Crystal; Symmetry; Theory; Result
KAgTiO3; C2/c, no. 15; ML-r²SCAN; elastic constant (C33) 161 GPa
C10H13N3O; P-1; ML-r²SCAN; longitudinal sound speed 4.06 km/s
cubic Laves phase GdIr2; -; ML-r²SCAN; lowest plasmon 14.1 eV
C4H13YAl2; P-1, no. 2; ML-r2SCAN with spin–orbit coupling; conduction spin splitting 0.0 meV